Surrogate-model predictions

crystal & space group & case & method & result \\
\hline
wurtzite AlN & P63mc & substitutional Fe on the Al sublattice paired with substitutional W on the Al sublattice & ML-estimated HSE06 & binding energy for Fe_Al(-1) + W_Al(+1) → Fe_Al–W_Al(0) 0.86 eV \\
wurtzite GaN & P63mc & substitutional Lu on the Ga sublattice paired with a Ga interstitial & surrogate HSE06 & binding energy (positive if they attract) (between neutral defects) 0.39 eV \\
α-Al2O3 & - & Be_i interstitial beside a V_O vacancy & surrogate HSE06 & binding energy in the neutral charge state 1.52 eV \\
orthorhombic Si2N2O & - & Al-on-Si substitution immediately neighbouring a single Cu interstitial & surrogate HSE06 & binding energy (positive if they attract) (Al_Si(-1) + Cu_i(-1) → Al_Si–Cu_i(-2)) -0.34 eV \\
β-Si3N4 & - & one Sn atom in place of a host Si atom in the first coordination shell of Sc at a site normally held by Si & ML-predicted HSE06 & binding energy for Sc_Si(0) + Sn_Si(0) → Sc_Si–Sn_Si(0) 0.05 eV \\
HfZrO4 & Pc & nearest-neighbor pair of Li on the Hf site and an Al_Zr substitution, an ordered alloy & ML-predicted HSE06 & neutral-state association energy 1.31 eV \\
monoclinic ZrO2 & - & Ge_Zr-Si_Zr pair & ML-estimated HSE06 & defect-pair binding energy for Ge_Zr(-2) + Si_Zr(0) → Ge_Zr–Si_Zr(-2) 0.57 eV \\
zinc-blende GaAs & - & complex of B at a Ga site and a Sc_Ga substitution & ML-HSE06 & binding energy evaluated at the conduction band's bottom 0.06 eV \\
silicon & - & Bi_Si-Li_i pair & ML-predicted HSE06 & equilibrium binding energy at the valence band's top -0.36 eV \\
zinc-blende GaP & - & nearest-neighbor pair of manganese in place of one gallium atom and carbon on the gallium site & ML-predicted HSE06 & binding energy when E_F lies at mid-gap 0.56 eV \\
alpha-quartz GeO2 & P3121 & substitutional Ga on the Ge sublattice paired with an extra, interstitial F atom & ML-HSE06 & stabilization energy of the pair in Ga_Ge(-1) + F_i(-1) → Ga_Ge–F_i(-2) -0.8 eV \\
β-Ga2O3 & C2/m & 1NN complex of Se occupying one O site with the Li interstitial & ML-estimated HSE06 & binding energy (positive if they attract) (Se_O(+4) + Li_i(+1) → Se_O–Li_i(+5)) -0.93 eV \\
monoclinic HfO2 & - & beryllium substituting for hafnium paired with a tungsten atom occupying a hafnium site & ML-estimated HSE06 & binding energy of the -2 complex 0.19 eV \\
rutile TiO2 & P42/mnm & substitutional Br on the O site adjacent to the Al-on-Ti substitution & ML-HSE06 & defect-pair binding energy for Al_Ti(-1) + Br_O(+1) → Al_Ti–Br_O(0) 0.35 eV \\
α-quartz SiO2 & P3221 & Na_i defect next to one Y atom in place of a host Si atom & ML-estimated HSE06 & binding energy (positive if they attract) (Y_Si(0) + Na_i(+1) → Y_Si–Na_i(+1)) 0.7 eV \\
diamond-cubic Ge & Fd-3m & 1NN complex of Zn at a site normally held by Ge with a vacancy on the Ge sublattice & ML-HSE06 & fixed-charge binding energy (q = -3) 0.52 eV \\